Estimated by a model fitted to DFT

Q: What does surrogate r2SCAN+rVV10 give for ZrSi2-type HfGe2(001) deposited on tetragonal TaMoN(001)?
A: The ideal work of separation is 1.58 J/m².

Q: What does surrogate r2SCAN+rVV10 give for CsCl-type TmTl(110) deposited on trigonal Ti6O(0001)?
A: The ideal work of separation is 2.99 J/m².

Q: What does surrogate r2SCAN+rVV10 give for CsCl-type LiTl(110) deposited on antifluorite Ir2P(111)?
A: The ideal work of separation is 2.41 J/m².

Task: estimate the surrogate r2SCAN+rVV10 result for Cm ScAl3N4(010) [wurtzite (11-20)] on P63/mmc K3P(10-10).
Answer: ideal work of separation 0.72 J/m²

Q: What does surrogate r2SCAN+rVV10 give for P6/mmm CoSn(0001) on Cmcm SrSn(010)?
A: The ideal work of separation is 1.51 J/m².

Q: What does surrogate r2SCAN+rVV10 give for hexagonal CdSe(11-20) deposited on M'-GdTaO4(010)?
A: The ideal work of separation is 0.59 J/m².

Task: estimate the surrogate r2SCAN+rVV10 result for P4/mmm FePt(100) on Fm-3m PtSn2(111).
Answer: ideal work of separation 2.37 J/m²

Task: estimate the surrogate r2SCAN+rVV10 result for AlB2-type YSi2(10-11) deposited on monoclinic Pd5B2(201).
Answer: ideal work of separation 2.85 J/m²

Q: What does surrogate r2SCAN+rVV10 give for the Ca(111)/B-ended MgB2(0001) interface (remark: this method has passed no lab check, and failed one on pairs that react)?
A: The ideal work of separation is 3.53 J/m².

Task: estimate the surrogate r2SCAN+rVV10 result for tetragonal Nb4O5(201) deposited on rhombohedral Sr2NBr(0001) (remark: this method failed a lab check: work of separation).
Answer: ideal work of separation 0.45 J/m²

Q: What does surrogate r2SCAN+rVV10 give for kagome CoSn(10-10) deposited on CsCl-type TbZn(100)?
A: The ideal work of separation is 3.31 J/m².

Task: estimate the surrogate r2SCAN+rVV10 result for fcc Co(110) deposited on tetragonal Mo5Si3(110).
Answer: ideal work of separation 4.95 J/m²

Task: estimate the surrogate r2SCAN+rVV10 result for C40 NbGe2(0001) deposited on γ′-Cu3Al(001).
Answer: ideal work of separation 3.19 J/m²

Q: What does surrogate r2SCAN+rVV10 give for B2 ErMg(111) deposited on antifluorite Ir2P(100)?
A: The ideal work of separation is 4.63 J/m².

Task: estimate the surrogate r2SCAN+rVV10 result for tetragonal V8N(110) deposited on monoclinic HfS3(001) (remark: this method failed a lab check: work of separation).
Answer: ideal work of separation 3.86 J/m²

Q: What does surrogate r2SCAN+rVV10 give for P6222 NbGe2(10-10) on P4/mmm TaRu(111)?
A: The ideal work of separation is 4.04 J/m².

Q: What does surrogate r2SCAN+rVV10 give for the TiAl(101)/B-ended YB2(0001) interface (remark: this method has passed no lab check, and failed one on pairs that react)?
A: The ideal work of separation is 5.78 J/m².

Task: estimate the surrogate r2SCAN+rVV10 result for Cmce Ga(100) on P4/mmm TiAl(001).
Answer: ideal work of separation 4.14 J/m²

Task: estimate the surrogate r2SCAN+rVV10 result for cubic NiAl(110) deposited on orthorhombic HfTe5(010).
Answer: ideal work of separation 0.66 J/m²

Task: estimate the surrogate r2SCAN+rVV10 result for cubic Ir(100) deposited on cubic SrTiO3(110) (remark: this method failed a lab check: work of separation).
Answer: ideal work of separation 1.66 J/m²

Task: estimate the surrogate r2SCAN+rVV10 result for Cmcm CrB(111) on F-43m InP(110) (remark: this method failed a lab check: work of separation).
Answer: ideal work of separation 1.84 J/m²

Q: What does surrogate r2SCAN+rVV10 give for L10 MnPt(101) deposited on orthorhombic NbB(010)?
A: The ideal work of separation is 4.01 J/m².

Task: estimate the surrogate r2SCAN+rVV10 result for I4/mcm KN3(001) on F-43m InAs(100).
Answer: ideal work of separation 0.45 J/m²

Q: What does surrogate r2SCAN+rVV10 give for fcc Pd(111) deposited on cubic BeS(100) (remark: this method failed a lab check: work of separation)?
A: The ideal work of separation is 1.92 J/m².

Task: estimate the surrogate r2SCAN+rVV10 result for NiAs-type RhTe(10-10) deposited on cubic Fe3O4(110).
Answer: ideal work of separation 1.88 J/m²

Task: estimate the surrogate r2SCAN+rVV10 result for I4/mcm Co2B(110) on P42/nmc HfO2(001) (remark: this method failed a lab check: work of separation).
Answer: ideal work of separation 2.2 J/m²

Task: estimate the surrogate r2SCAN+rVV10 result for hexagonal Tc(0001) deposited on tetragonal Ba4Sb2O(101) (remark: this method failed a lab check: work of separation).
Answer: ideal work of separation 1.55 J/m²

Q: What does surrogate r2SCAN+rVV10 give for Pm-3m HfRu(111) on Pnma Ni2Ge(100)?
A: The ideal work of separation is 4.17 J/m².

Task: estimate the surrogate r2SCAN+rVV10 result for PbFCl-type CaHBr(001) deposited on orthorhombic Sb2S3(101).
Answer: ideal work of separation 0.2 J/m²

Task: estimate the surrogate r2SCAN+rVV10 result for sodalite-type Ca4Al6O13(100) deposited on half-Heusler ZrCoBi(100).
Answer: ideal work of separation 1.24 J/m²

Task: estimate the surrogate r2SCAN+rVV10 result for Cu(001) on PbWO4(101) (scheelite structure) (remark: this method failed a lab check: a work of adhesion's change between two substrates).
Answer: ideal work of separation 0.72 J/m²

Q: What does surrogate r2SCAN+rVV10 give for orthorhombic Ca3GeO(121) deposited on cubic CeO2(111)?
A: The ideal work of separation is 1.4 J/m².